Rough figures, taken from calculations and perturbed at random.

For the interfacial segregation energy relative to bulk Al0.25Ga0.75As for Al0.25Ga0.75As on GaAs(001) with F incorporated interstitially at the interface (1.56×10¹⁴ per cm²), the approximate hybrid DFT (HSE06) value is about 0.02 eV.
Method: approximate DFT (r2SCAN); property: segregation energy from bulk Ge; structure: Sn in place of Ge or Si at the interface of Ge on Si(110) (1.59×10¹⁴ per cm²); value: -0.01 eV.
The value we adopt for the approximate hybrid DFT (HSE06) interfacial segregation energy relative to bulk GaAs of O substituting for As at the Al0.5Ga0.5As/GaAs(001) heterointerface (1.56×10¹⁴ per cm²) is -1.1 eV.
The approximate DFT (r2SCAN) data give the segregation energy from bulk Ge for H as an interstitial at the interface of Si0.5Ge0.5 on Ge(001) (0.78×10¹⁴ per cm²) (remark: the alloy is an ordered stand-in) as -0.13 eV.
Estimated interfacial segregation energy relative to bulk Si0.5Ge0.5 for interstitial hydrogen at the interface of Si0.5Ge0.5 grown on (110)-oriented silicon (0.6×10¹⁴ per cm²) (remark: the alloy is an ordered stand-in) (approximate DFT (r2SCAN)): 0.0 eV.
The approximate DFT (r2SCAN) result for the interfacial segregation energy relative to bulk Si0.75Ge0.25 of the Si0.75Ge0.25/Si(110) heterostructure with an interfacial Ge or Si atom replaced by Bi (1.19×10¹⁴ per cm²) (remark: the alloy is an ordered stand-in) is -0.1 eV.
At the approximate hybrid DFT (HSE06) level, the interfacial segregation energy relative to bulk In0.5Ga0.5As for As- or P-site C at the In0.5Ga0.5As-on-InP(001) interface (1.43×10¹⁴ per cm²) is 0.09 eV.
